# Learned estimates of DFT results for real and hypothetical materials (not first-principles results)

Crystal & Symmetry & Functional & Log moment slope with log volume \\
\hline
V3Zn3SnO15 & Pm, No. 6 & ML-r2SCAN+U & 0.10 \\
Ag5V2O8 & P-4, No. 81 & ML-r²SCAN & 0.11 \\
Sc2Os3Si & P63/mmc & ML-r²SCAN & 4.20 \\
Zr4PdNi3 & Pmm2, No. 25 & ML-r²SCAN & 2.59 \\
Nb5Mo4Ni & Pba2, No. 32 & ML-r²SCAN & 6.38 \\
Ta3HgMoSe10 & P321, No. 150 & ML-r2SCAN+rVV10 & 0.87 \\
Sc4Ge3Co & P4/mmm & ML-r²SCAN & 1.07 \\
Ba3Sr18In6B2Os2 & I4/mmm, No. 139 & ML-r²SCAN & 1.26 \\
La4AgIr8Pt3 & P1, No. 1 & ML-r²SCAN & 5.53 \\
Ca2La4MnZn3S14 & P1 & ML-r2SCAN+U & 0.32 \\
Ti2InNiAgPdRh2 & P-4m2 & ML-r²SCAN & 4.83 \\
Te6CoAs2 & P-62m, No. 189 & ML-r²SCAN & 3.90 \\
Y2Ni2Si3 & F-43m, No. 216 & ML-r²SCAN & 1.60 \\
LaV2ZnFe2O11 & P-1, No. 2 & ML-r2SCAN+U & 0.09 \\
EuHAs4O12 & P-1, No. 2 & ML-r²SCAN & 0.05 \\
Mn6NbO12 & R-3 & ML-r2SCAN+U & 0.31 \\
Ba2LaCu2PO8 & P4/mmm, No. 123 & ML-r²SCAN & 0.17 \\
SnCoO3 & Pna21, No. 33 & ML-r2SCAN+U & 0.08 \\
Cu3Se2S & Cmcm, No. 63 & ML-r²SCAN & 1.02 \\
Fe2Mg2In & P-3m1, No. 164 & ML-r²SCAN & 0.63 \\
Nb2CoAl5 & Amm2, No. 38 & ML-r²SCAN & 4.49 \\
Y3Zr3Mn3Si6C & P4/mmm, No. 123 & ML-r²SCAN & 1.56 \\
NiTaSe4 & P21/c, No. 14 & ML-r²SCAN & 1.81 \\
Ni8BiTe8 & Fm-3m, No. 225 & ML-r²SCAN & 6.44 \\